Estimated by a model fitted to DFT

Calculations on Sn_Si-Cl_C in 4H-carborundum with surrogate HSE06 yield a pairing energy (> 0 is attractive) for n-type limit, EF = Ec of 0.38 eV. With ML-estimated HSE06, we obtain for W_Hf-Ta_Hf in monoclinic hafnium zirconate in Pc (ordered arrangement of the alloy atoms) a pairing energy (> 0 is attractive) for Ta_Hf (q = 0) + W_Hf (q = -2) ⇌ (Ta_Hf-W_Hf) (q = -2) of 0.46 eV. Calculations on Te_O-Nb_Hf in baddeleyite-type hafnium(IV) oxide with ML-HSE06 yield a pairing energy (> 0 is attractive) for Nb_Hf (q = +1) + Te_O (q = +6) ⇌ (Nb_Hf-Te_O) (q = +7) of -0.94 eV. With ML-predicted HSE06, we obtain for Y_Ga-Ca_Ga in β-gallium sesquioxide in C2/m a pairing energy (> 0 is attractive) for neutral defects of 0.09 eV. Calculations on Va_Si-Be_Si in alpha-quartz silicon(IV) oxide in P3221 with surrogate HSE06 yield a pairing energy (> 0 is attractive) for Be_Si (q = 0) + Va_Si (q = 0) ⇌ (Be_Si-Va_Si) (q = 0) of 2.36 eV. Calculations on S_N-Fe_Al in 2H-aluminium nitride with estimated HSE06 yield a pairing energy (> 0 is attractive) for neutral defects of 3.1 eV. With surrogate HSE06, we obtain for Cl_Ge-C_Ge in diamond-cubic germanium in Fd-3m a pairing energy (> 0 is attractive) for C_Ge (q = 0) + Cl_Ge (q = +1) ⇌ (C_Ge-Cl_Ge) (q = +1) of 0.92 eV. Calculations on W_Al-In_Al in rhombohedral lanthanum aluminium oxide with estimated HSE06 yield a pairing energy (> 0 is attractive) for In_Al (q = 0) + W_Al (q = +3) ⇌ (In_Al-W_Al) (q = +3) of 0.06 eV. Calculations on F_i-W_Sc in cubic scandium sesquioxide in Ia-3 with estimated HSE06 yield a pairing energy (> 0 is attractive) for W_Sc (q = -2) + F_i (q = -1) ⇌ (W_Sc-F_i) (q = -3) of -0.25 eV. Calculations on Zn_Ga-Ge_Ga in ZB gallium monoarsenide with surrogate HSE06 yield a pairing energy (> 0 is attractive) for neutral defects of 1.64 eV. Calculations on Ca on In's site next to Ga on In's site in bixbyite In2O3 in Ia-3 with surrogate HSE06 yield a pairing energy (> 0 is attractive) for Ca_In (q = 0) + Ga_In (q = 0) ⇌ (Ca_In-Ga_In) (q = 0) of 0.36 eV. Calculations on N_i-Nb_In in cubic indium monophosphide in F-43m with surrogate HSE06 yield a pairing energy (> 0 is attractive) for neutral defects of 1.17 eV. With ML-predicted HSE06, we obtain for Y on Ga's site next to a vacancy of N in wurtzite GaN in P63mc a pairing energy (> 0 is attractive) for Y_Ga (q = 0) + Va_N (q = +3) ⇌ (Y_Ga-Va_N) (q = +3) of 0.42 eV. Calculations on Te_O-In_Zr in monoclinic zirconium(IV) oxide in P21/c with estimated HSE06 yield a pairing energy (> 0 is attractive) for In_Zr (q = -1) + Te_O (q = +4) ⇌ (In_Zr-Te_O) (q = +3) of 1.66 eV. Calculations on Cr_i-Cl_O in sapphire (aluminum(III) oxide) with ML-HSE06 yield a pairing energy (> 0 is attractive) for Cl_O (q = +1) + Cr_i (q = -1) ⇌ (Cl_O-Cr_i) (q = 0) of 1.12 eV. Calculations on Va_Se-Sc_W in 2H-tungsten(IV) selenide in P63/mmc with ML-predicted HSE06 yield a pairing energy (> 0 is attractive) for neutral defects of 0.93 eV.